At the ML-r²SCAN level, Pd3Se4 [Fd-3m] shows a solar absorptance at zero transmittance of 39.1 %.

According to ML-r²SCAN, CsIr2O4 [P21/c] has a saturation magnetisation μ_0M_s of 0.012 T.

According to ML-r²SCAN, Y₂Ir₂S₇ (yttrium iridium sulfide) [Fd3̄m, #227] has a log-log slope of magnetic moment versus volume of 0.94.

At the ML-r2SCAN+U level, YLu₂Co₆F₂₇ (yttrium lutetium cobalt fluoride) [P2/c, #13] shows an E-modulus of 91 GPa.

At the ML-r²SCAN level, Sr3PdSb2 [Pnma] shows an elastic modulus c11 of 70 GPa.

According to ML-r2SCAN with HSE06's shift, melt-quenched amorphous B₀.₄₄Al₀.₃₁Si₀.₂₅O₀.₈₅N₀.₅₂ (remark: a learned potential made the glass; this method failed a lab check) has a refractive index n at λ = 633 nm of 1.711.

At the ML-r²SCAN level, Ba1 Co2 Sn2 Th6 Y2 [P4bm, #100] shows a density of states at the Fermi level with spin-orbit coupling of 0.87 per eV per atom.

According to ML-r2SCAN+rVV10, copper monotelluride [R3̄m, #166] has a DOS-weighted average phonon frequency ω_av of 120 cm^-1.

According to ML-r2SCAN+rVV10, Sr₂AgAl intermetallic [P6₃/mcm, #193] (remark: probably metallic, and in good metals electrons carry most of the heat) has a κ_min of 0.321 W m⁻¹ K⁻¹.

According to ML-HSE06, Be2 O1 Se1 [I4̄2d, #122] has a predicted min. direct gap (incl. SOC) of 4.07 eV.

According to ML-r²SCAN, Mg6TiSe8 [Fm-3m] has an incompressibility K of 60 GPa.

According to ML-r2SCAN+U, FeSb(As2O7)2 [Pna21] has a valence-band separation E_v1 − E_v2 within the VBM spin channel of 0.000 eV.